{"formula": "ScBPdAl", "sg": "F-43m", "xc": "ML-r2SCAN", "ω_p [eV]": 5.4}
{"formula": "Er3InN", "sg": "Pm-3m", "xc": "ML-r2SCAN", "ω_p [eV]": 3.3}
{"formula": "La4Ti2GaNi8Rh11", "sg": "Amm2", "xc": "ML-r2SCAN", "ω_p [eV]": 2.7}
{"formula": "Lu5Ge3C", "sg": "I4/mcm", "xc": "ML-r2SCAN", "ω_p [eV]": 1.9}
{"formula": "YMnAlZn15Ir", "sg": "P-3m1", "xc": "ML-r2SCAN", "ω_p [eV]": 3.6}
{"formula": "Be32VFe3Pd28", "sg": "C2/m", "xc": "ML-r2SCAN", "ω_p [eV]": 3.2}
{"formula": "Ga4RhPdSi2", "sg": "P-6m2", "xc": "ML-r2SCAN", "ω_p [eV]": 5.3}
{"formula": "InTa4C2S4", "sg": "P2/m", "xc": "ML-r2SCAN", "ω_p [eV]": 3.4}
{"formula": "LaIr12B6", "sg": "R-3m", "xc": "ML-r2SCAN", "ω_p [eV]": 3.0}
{"formula": "LiPd2Bi", "sg": "Fm-3m", "xc": "ML-r2SCAN+rVV10", "ω_p [eV]": 6.4}
{"formula": "Y5Tm5Ge20Ir4Os4", "sg": "I4mm", "xc": "ML-r2SCAN", "ω_p [eV]": 2.4}
{"formula": "La2MgCo2", "sg": "Immm", "xc": "ML-r2SCAN", "ω_p [eV]": 2.1}
{"formula": "Ac4AgRe12", "sg": "Im-3m", "xc": "ML-r2SCAN", "ω_p [eV]": 2.9}
{"formula": "ScTiAl2", "sg": "P4/mmm", "xc": "ML-r2SCAN", "ω_p [eV]": 3.6}
{"formula": "V3Ni4P4", "sg": "Pm", "xc": "ML-r2SCAN", "ω_p [eV]": 1.4}
{"formula": "Ta6V4Rh2Au5", "sg": "P-3m1", "xc": "ML-r2SCAN", "ω_p [eV]": 2.4}